# A fitted model's guesses for real and hypothetical materials

[ML-DFT (r2SCAN)] B₂O₃–SiO₂–Al₂O₃ glass (50 mol% B₂O₃, 36.1 mol% SiO₂, 13.9 mol% Al₂O₃) (remark: a learned potential made the glass): static dielectric constant ε_0 = 3.94